Output of a DFT surrogate.

crystal, symmetry, functional, result
Li2Sr2Ge5Se13, P-1, ML-r2SCAN, electronic permittivity by r2SCAN 6.01
GeNbO(PO4), #164, ML-HSE06, electronic permittivity 4.05
Dy2W3O12, #230, ML-PBE0, electronic permittivity 2.67
NiSn(BO3)2, #148, "ML-HSE06, on the structure from r²SCAN+U", electronic permittivity 3.42
Ca3Sn3Se2S4, #148, ML-r²SCAN and r²SCAN+rVV10, electronic permittivity 8.8
BaTiN2, #129, ML-r2SCAN, electronic permittivity by r2SCAN 7.57
As2OF8, #1, ML-HSE06, electronic permittivity 2.03
SrMn3(P2O7)2, #14, ML-r²SCAN+U and HSE06, electronic permittivity 2.78
Ca2Ga3Si3O12F, #11, ML-HSE06, electronic permittivity 2.69
FrGaW2O8, #13, ML-r2SCAN, electronic permittivity 3.81
NiMnS2O7, #5, ML-r²SCAN+U and HSE06, electronic permittivity 3.00
CdAl4As4S, #44, ML-HSE06, electronic permittivity 7.62
Cs5Fe3O6, #122, ML-r²SCAN+U and HSE06, electronic permittivity 3.53
Sr2GeO4, #86, ML-HSE06, electronic permittivity 3.09
Rb2TiCl6, #194, ML-r²SCAN and r²SCAN+rVV10, electronic permittivity 3.23
Al3V3As6S14O6, #166, ML-HSE06, electronic permittivity 5.03